Estimates, from a fitted model

# ML-estimated average volume per atom [Å³ per atom]; ML-estimated shear modulus [GPa]; ML-estimated Debye characteristic temperature [kelvin]
KSmO2F: 16.70 33.6 330
LiZnAgNb2O7: 11.58 48.0 389
SnS2I2O2: 27.8 9.3 150
SmAu2IO4: 16.68 25.3 209
K3La0.9Ce0.1P2O8: 14.87 30.3 402
K2Li2MnSiF10: 13.10 22.8 388
Nd2W4O15: 14.77 34.1 297
Mg4Ir2O: 15.36 51 317
CoH12S2O9: 9.09 12.7 380
H2I5O2Cl4: 26.9 5.5 123
MgCoP2O7: 10.83 56 580